* In2Te5 (Cc), F_i defect: an ML model of the study of a defect (r2SCAN+rVV10, against HSE06's band edges) (remark: further charges may be stable) defect's formation energy in mid-gap, under the growth that favours it 0.65 eV
* SiO2 (Ibam), Cr on Si's site: an ML model of the study of a defect (r2SCAN, against HSE06's band edges, with one trapped carrier's self-interaction removed) (remark: further charges may be stable) defect's formation energy in mid-gap, under the growth that favours it 1.51 eV
* PbPtF6 (R-3), Li_i defect: an ML model of the study of a defect (r2SCAN+rVV10, against HSE06's band edges) (remark: further charges may be stable) defect's formation energy in mid-gap, under the growth that favours it 0.80 eV
* Cs3K14Rb2Cu3Si12As18 (P63/mmc), Vac_Cs defect, in the growth that favours it most: ML-r2SCAN+rVV10 with HSE06 band edges (remark: further charges may be stable) formation energy with Fermi level in mid gap 0.47 eV
* In2Se2S (C2/m), S_In defect, in the growth that favours it most: ML-r2SCAN+rVV10 with HSE06 band edges (remark: further charges may be stable) formation energy with Fermi level in mid gap 1.69 eV
* Sb2Se3 (Pnma), Sb_i defect, in the growth that favours it most: ML-r2SCAN+rVV10 with HSE06 band edges (remark: further charges may be stable) formation energy with Fermi level in mid gap 1.28 eV
* ordered Ga0.25Al1.75O3 (R-3), N_O defect, in the growth that favours it most: ML-r2SCAN with HSE06 band edges (remark: further charges may be stable) formation energy with Fermi level in mid gap 2.46 eV
* SeZrO3 (Pbam), H_i defect: an ML model of the study of a defect (r2SCAN, against HSE06's band edges) (remark: further charges may be stable) defect's formation energy in mid-gap, under the growth that favours it 1.13 eV